Surrogate-model predictions

Q: What does ML-estimated r²SCAN+rVV10 give for the orthorhombic TiGe2(001)/CuAu-I-type MnPt(110) interface?
A: The interface separation energy is 3.2 J m-2.

Q: What does ML-estimated r²SCAN+rVV10 give for the cubic BaNbO3(110)/cubic Fe(100) interface?
A: The interface separation energy is 1.97 J m-2.

Task: estimate the ML-estimated r²SCAN+rVV10 result for the cubic LuPd(100)/tetragonal TaO2(100) interface.
Answer: interface separation energy 2.33 J m-2

Q: What does ML-estimated r²SCAN+rVV10 give for the orthorhombic AuSn4(001)/hexagonal Ti(0001) interface?
A: The interface separation energy is 2.97 J m-2.

Task: estimate the ML-estimated r²SCAN+rVV10 result for the fcc Cu(110)/hexagonal NbAu2(11-20) interface.
Answer: interface separation energy 3.54 J m-2

Task: estimate the ML-estimated r²SCAN+rVV10 result for Cd(0001) on Si-terminated La2SiO5(010) (remark: this method failed a lab check: a work of adhesion's change between two substrates).
Answer: work of interfacial separation per unit area 0.43 J m-2

Q: What does ML-estimated r²SCAN+rVV10 give for the tetragonal Cr5B3(112)/rhombohedral RbLaO2(0001) interface (remark: this method failed a lab check: work of separation)?
A: The interface separation energy is 0.8 J m-2.

Task: estimate the ML-estimated r²SCAN+rVV10 result for the tetragonal HfH2(112)/cubic Nb3Al2C(100) interface.
Answer: interface separation energy 2.99 J m-2

Task: estimate the ML-estimated r²SCAN+rVV10 result for the CaCu5-type YCo5(10-10)/NaCl-type TbAs(100) interface.
Answer: interface separation energy 2.53 J m-2

Task: estimate the ML-estimated r²SCAN+rVV10 result for the face-centered cubic Th(100)/face-centered cubic Au(111) interface.
Answer: interface separation energy 3.17 J m-2

Task: estimate the ML-estimated r²SCAN+rVV10 result for Pmn21 WTe2(001) on Pnnm Pd2B(010).
Answer: interface separation energy 1.02 J m-2

Q: What does ML-estimated r²SCAN+rVV10 give for the CsCl-type TiTc(110)/cubic HoTe(100) interface?
A: The interface separation energy is 2.26 J m-2.